These calculated values have been blurred a little, so none is exact

wurtzite GaN (space group P63mc), Cd on Ga's site next to a vacancy of Ga by approximate HSE06 (remark: Cd_Ga–v_Ga(0) can rearrange into a lower defect; the host may rearrange around Cd_Ga–v_Ga(0); Cd_Ga–v_Ga can rearrange into a lower defect) → binding energy (positive if they attract) (between neutral defects) 1.74 eV
alpha-quartz SiO2 (space group P3221), Hf on Si's site next to interstitial Li by approximate HSE06 → binding energy (positive if they attract) (between neutral defects) 1.12 eV
4H-SiC, Si-site Ge paired with an O interstitial by approximate HSE06 (remark: at or just beyond a band edge in HSE06) → transition level above valence band (+2/+1) -0.11 eV
monoclinic HfO2 (space group P21/c), S on O's site next to Y on Hf's site by approximate HSE06 (remark: S_O–Y_Hf(+7) may not be converged; the host may rearrange around S_O–Y_Hf(+5); S_O–Y_Hf(+5) may not be converged; a level of S_O–Y_Hf may be missing) → transition level below conduction band (+7/+5) 4.99 eV